# ML estimates (not simulated directly)

[ML-r2SCAN+rVV10] amorphous Al60Pb22Ti18 oxide (remark: a learned potential made the glass): energy of formation = -2.9 eV/atom
[ML-r2SCAN+rVV10] a-InGeTeSe (atomic ratio In:Ge:Te:Se = 18:32:19:31) (remark: a learned potential made the glass): energy of formation = -0.2 eV/atom
[ML-r2SCAN+rVV10] amorphous Ge35Ga26Sb19Te20 (remark: a learned potential made the glass): energy of formation = 0.0 eV/atom
[ML-r2SCAN+rVV10] a-GaSnSbSe (atomic ratio Ga:Sn:Sb:Se = 31:19:10:40) (remark: a learned potential made the glass): energy of formation = -0.3 eV/atom